Machine-learning estimates for known or invented materials

crystal & method & remark & Vth change [V] \\
\hline
CeO_x-inserted amorphous SiO₂/HfO₂ at a cation dose of 3.6×10¹⁴ cm⁻² & ML-r²SCAN & a learned potential made the glass; this method failed a lab check; the HfO2 is largely crystalline & -0.49 \\
a-SiO₂/(W,Gd)Ox/a-HfO₂ (W:Gd = 75:25 in the interlayer) & ML-r²SCAN & a learned potential made the glass; this method failed a lab check; the HfO2 is largely crystalline & -0.22 \\
a-SiO₂/(Sc,U)Ox/a-HfO₂ (Sc:U = 50:50 in the interlayer) & ML-r²SCAN & a learned potential made the glass; this method failed a lab check; the HfO2 is largely crystalline & -0.15 \\
amorphous SiO2/HfO2 with an oxide layer of 75% Zr and 25% U & ML-r²SCAN & a learned potential made the glass; this method failed a lab check; the HfO2 is largely crystalline & -0.14 \\
amorphous SiO2/HfO2 with an oxide layer of Au & ML-r²SCAN & a learned potential made the glass; this method failed a lab check; the HfO2 is largely crystalline & -0.61 \\
a-SiO₂/(Yb,Tc)Ox/a-HfO₂ (Yb:Tc = 75:25 in the interlayer) & ML-r²SCAN & a learned potential made the glass; this method failed a lab check; the HfO2 is largely crystalline & -0.21 \\
a-SiO₂/(Sm,Lu)Ox/a-HfO₂ (Sm:Lu = 75:25 in the interlayer) & ML-r²SCAN & a learned potential made the glass; this method failed a lab check; the HfO2 is largely crystalline & -0.43 \\
a-SiO₂/a-HfO₂ interface with CeO_x interlayer & ML-r²SCAN & a learned potential made the glass; this method failed a lab check; the HfO2 is largely crystalline & -0.49 \\
a-SiO₂/(Ta,La)Ox/a-HfO₂ (Ta:La = 75:25 in the interlayer) & ML-r²SCAN & a learned potential made the glass; this method failed a lab check; the HfO2 is largely crystalline & -0.26 \\
a-SiO₂/(P,La)Ox/a-HfO₂ (P:La = 50:50 in the interlayer) & ML-r²SCAN & a learned potential made the glass; this method failed a lab check; the HfO2 is largely crystalline & -0.49 \\
a-SiO₂/(Ca,Sn)Ox/a-HfO₂ (Ca:Sn = 50:50 in the interlayer) & ML-r²SCAN & a learned potential made the glass; this method failed a lab check; the HfO2 is largely crystalline & -0.47 \\
amorphous SiO2/HfO2 with an oxide layer of 50% Ca and 50% Ta, at 10.9×10¹⁴ cations/cm² & ML-r²SCAN & a learned potential made the glass; this method failed a lab check; the HfO2 is largely crystalline & -0.47 \\
a-SiO₂/(Ge,Dy)Ox/a-HfO₂ (Ge:Dy = 75:25 in the interlayer) & ML-r²SCAN & a learned potential made the glass; this method failed a lab check; the HfO2 is largely crystalline & -0.13 \\
amorphous SiO2/HfO2 with an oxide layer of 75% V and 25% Na & ML-r²SCAN & a learned potential made the glass; this method failed a lab check; the HfO2 is largely crystalline & -0.73 \\
a-SiO₂/(Na,P)Ox/a-HfO₂ (Na:P = 75:25 in the interlayer) & ML-r²SCAN & a learned potential made the glass; this method failed a lab check; the HfO2 is largely crystalline & -1.28 \\
amorphous SiO2/HfO2 with an oxide layer of 50% Sm and 50% Al & ML-r²SCAN & a learned potential made the glass; this method failed a lab check; the HfO2 is largely crystalline & -0.25 \\
amorphous SiO2/HfO2 with an oxide layer of 75% V and 25% Ra & ML-r²SCAN & a learned potential made the glass; this method failed a lab check; the HfO2 is largely crystalline & -0.60 \\
a-SiO₂/(Ba,Tl)Ox/a-HfO₂ (Ba:Tl = 50:50 in the interlayer) & ML-r²SCAN & a learned potential made the glass; this method failed a lab check; the HfO2 is largely crystalline & -1.28 \\
a-SiO₂/(Nb,Na)Ox/a-HfO₂ (Nb:Na = 75:25 in the interlayer) & ML-r²SCAN & a learned potential made the glass; this method failed a lab check; the HfO2 is largely crystalline & -0.65 \\
a-SiO₂/(Gd,Sm)Ox/a-HfO₂ (Gd:Sm = 50:50 in the interlayer) & ML-r²SCAN & a learned potential made the glass; this method failed a lab check; the HfO2 is largely crystalline & -0.48 \\
a-SiO₂/(Cs,Ga)Ox/a-HfO₂ (Cs:Ga = 75:25 in the interlayer) & ML-r²SCAN & a learned potential made the glass; this method failed a lab check; the HfO2 is largely crystalline & -1.75 \\
a-SiO₂/(Nd,W)Ox/a-HfO₂ (Nd:W = 50:50 in the interlayer) & ML-r²SCAN & a learned potential made the glass; this method failed a lab check; the HfO2 is largely crystalline & -0.35 \\
a-SiO₂/(Th,Nb)Ox/a-HfO₂ (Th:Nb = 75:25 in the interlayer) & ML-r²SCAN & a learned potential made the glass; this method failed a lab check; the HfO2 is largely crystalline & -0.29 \\
a-SiO₂/(Ti,Tc)Ox/a-HfO₂ (Ti:Tc = 75:25 in the interlayer) & ML-r²SCAN & a learned potential made the glass; this method failed a lab check; the HfO2 is largely crystalline & -0.24 \\
a-SiO₂/(Al,Ba)Ox/a-HfO₂ (Al:Ba = 50:50 in the interlayer) & ML-r²SCAN & a learned potential made the glass; this method failed a lab check; the HfO2 is largely crystalline & -0.74 \\
a-SiO₂/(U,Mo)Ox/a-HfO₂ (U:Mo = 75:25 in the interlayer) & ML-r²SCAN & a learned potential made the glass; this method failed a lab check; the HfO2 is largely crystalline & -0.25 \\
a-SiO₂/(Pb,Sc)Ox/a-HfO₂ (Pb:Sc = 75:25 in the interlayer) & ML-r²SCAN & a learned potential made the glass; this method failed a lab check; the HfO2 is largely crystalline & -0.76 \\
amorphous SiO2/HfO2 with an oxide layer of 50% Cs and 50% Y & ML-r²SCAN & a learned potential made the glass; this method failed a lab check; the HfO2 is largely crystalline & -1.21 \\
a-SiO₂/(Ce,Ti)Ox/a-HfO₂ (Ce:Ti = 75:25 in the interlayer) & ML-r²SCAN & a learned potential made the glass; this method failed a lab check; the HfO2 is largely crystalline & -0.45 \\
a-SiO₂/(Ti,Tl)Ox/a-HfO₂ (Ti:Tl = 75:25 in the interlayer) & ML-r²SCAN & a learned potential made the glass; this method failed a lab check; the HfO2 is largely crystalline & -0.35 \\
a-SiO₂/a-HfO₂ interface with PaO_x interlayer & ML-r²SCAN & a learned potential made the glass; this method failed a lab check; the HfO2 is largely crystalline & -0.21 \\
a-SiO₂/(Sr,Ta)Ox/a-HfO₂ (Sr:Ta = 75:25 in the interlayer) & ML-r²SCAN & a learned potential made the glass; this method failed a lab check; the HfO2 is largely crystalline & -0.93 \\